Machine-learning estimates, not calculations

hexagonal GaN, 1NN complex of substitutional Na on the Ga site with Fe at a site normally held by Ga | ML-HSE06 (remark: shallow levels aren't counted) | 0/-1 thermodynamic level below the CBM 2.57 eV
4H-SiC, nearest-neighbor pair of substitutional Ge on the Si sublattice and Bi at a C site | surrogate HSE06 (remark: shallow levels aren't counted) | +1/-1 transition level relative to the CBM (downward) 0.55 eV
zinc-blende AlAs, Mg_Al-Mg_Al complex | ML-estimated HSE06 (remark: shallow levels aren't counted) | transition level below conduction band (-1/-2) 1.78 eV
2H-WS2 (P63/mmc), phosphorus at a tungsten site paired with antimony in place of one tungsten atom | ML-estimated HSE06 (remark: shallow levels aren't counted) | energy of the -1/-2 transition below the conduction band bottom 0.79 eV
α-quartz SiO2, C_i-Cu_i pair | surrogate HSE06 (remark: shallow levels aren't counted) | +2/+1 thermodynamic level below the CBM 5.88 eV
β-Ga2O3, complex of a Li atom occupying a Ga site and a N atom at an interstitial site | ML-HSE06 (remark: shallow levels aren't counted) | +2/+1 thermodynamic level below the CBM 3.33 eV
monoclinic ZrO2, Ca at a site normally held by Zr as a nearest neighbour of one Mg atom in place of a host Zr atom | estimated HSE06 (remark: shallow levels aren't counted) | -2/-4 thermodynamic level below the CBM 3.16 eV
zinc-blende InP (F-43m), complex of Re substituting for In and Sc in place of one In atom | ML-estimated HSE06 (remark: shallow levels aren't counted) | charge transition level (+2/+1) below the conduction band minimum 0.75 eV
baddeleyite-type HfO2, complex of sulfur replacing an oxygen atom and a carbon interstitial | surrogate HSE06 (remark: shallow levels aren't counted) | E_C − ε(+4/+2) 2.83 eV
h-BN, single N interstitial with the Ba_B substitutional defect as its nearest neighbour | ML-estimated HSE06 (remark: shallow levels aren't counted) | depth of the -1/-2 level below the CBM 1.62 eV
HfZrO4 (Pc), 1NN complex of Ba substituting for Hf with Co at an interstitial site, an ordered alloy | ML-predicted HSE06 (remark: shallow levels aren't counted) | energy of the +1/0 transition below the conduction band bottom 3.63 eV
rutile GeO2 (P42/mnm), Ti on the Ge site beside Ga replacing a Ge atom | surrogate HSE06 (remark: shallow levels aren't counted) | charge transition level (0/-1) below the conduction band minimum 3.47 eV
bulk 2H-MoS2, substitutional As on the Mo site and Sr occupying one Mo site side by side | ML-HSE06 (remark: shallow levels aren't counted) | transition level below conduction band (0/-1) 1.19 eV
α-Al2O3, germanium at an aluminum site paired with rhenium in place of one aluminum atom | ML-estimated HSE06 (remark: shallow levels aren't counted) | energy of the -1/-2 transition below the conduction band bottom 1.24 eV
α-Ge, S_Ge-O_i pair | ML-HSE06 (remark: shallow levels aren't counted) | +2/+1 level below the conduction band minimum 0.47 eV
2H-AlN, single Br atom replacing N as a nearest neighbour of Zn substituting for Al | ML-HSE06 (remark: shallow levels aren't counted) | depth of the +1/-1 level below the CBM 0.75 eV
diamond cubic Si, Si vacancy paired with the Mn interstitial at nearest-neighbour distance | ML-estimated HSE06 (remark: shallow levels aren't counted) | charge transition level (+1/0) below the conduction band minimum 0.78 eV